compound, method, remark, Ec(second layer) - Ec(first layer) [eV]
In0.4375Al0.5625As/In0.125Al0.875As on In0.25Ga0.75As(001), ML-HSE06 + spin-orbit coupling, this method failed a lab check, 0.05
GaAs/Zn0.875Mg0.125Se on InP(001), ML-HSE06 + spin-orbit coupling, this method failed a lab check, 0.37
junction between InSb and Si₁₋ₓGeₓ (x = 0.96875) (substrate: In₀.₅₆₂₅Al₀.₄₃₇₅As(001)), ML-HSE06 + spin-orbit coupling, this method failed a lab check, -0.23
junction between AlₓGa₁₋ₓAs (x = 0.6875) and GaAs (substrate: GaP(001)), ML-HSE06 + spin-orbit coupling, this method failed a lab check, 0.26
junction between GaAs and AlAs₁₋ₓPₓ (x = 0.6875) (substrate: In₀.₂₅Al₀.₇₅As(001)), ML-HSE06 + spin-orbit coupling, this method failed a lab check, -0.06
Cd0.5625Mg0.4375S0.5Se0.5/GaAs0.3125Sb0.6875 on In0.375Ga0.625As(001), ML-HSE06 + spin-orbit coupling, this method failed a lab check, 0.25
junction between Al₀.₇₅Ga₀.₂₅As₀.₆₈₇₅Sb₀.₃₁₂₅ and AlAs₁₋ₓSbₓ (x = 0.875) (substrate: InP(001)), ML-HSE06 + spin-orbit coupling, this method failed a lab check, 0.00
junction between ZnₓCd₁₋ₓSe (x = 0.1875) and InP (substrate: Zn₀.₅Mg₀.₅Se(110)), ML-HSE06 + spin-orbit coupling, this method failed a lab check, 0.28
junction between AlP and Si₁₋ₓGeₓ (x = 0.53125) (substrate: Si₀.₂₁₈₇₅Ge₀.₇₈₁₂₅(110)), ML-HSE06 + spin-orbit coupling, this method failed a lab check, 0.18
junction between InAs₁₋ₓSbₓ (x = 0.0625) and AlₓGa₁₋ₓSb (x = 0.5) (substrate: GaAs(001)), ML-HSE06 + spin-orbit coupling, this method failed a lab check, 0.66
Si0.09375Ge0.90625/Al0.8125Ga0.1875As0.875P0.125 on GaAs(110), ML-HSE06 + spin-orbit coupling, this method failed a lab check, 0.10
junction between CdS and In₀.₉₃₇₅Al₀.₀₆₂₅As₀.₇₅P₀.₂₅ (substrate: InP(001)), ML-HSE06 + spin-orbit coupling, this method failed a lab check, -0.05